Estimates, from a fitted model

Columns: ML-estimated bulk modulus K [GPa]; ML-estimated Young's modulus [GPa]
ZrAu = 141, 170
As3 Cs1 O5 = 19.2, 30
Sm2ErVP2O12 = 130, 140
Cs1 H8 N4 Y1 = 24.5, 35
SnMoPbF10 = 30.5, 40
Bi1 La1 O8 P2 = 95, 110
Ca1 Cd2 = 41.1, 56
Br1 O1 P1 = 11.0, 19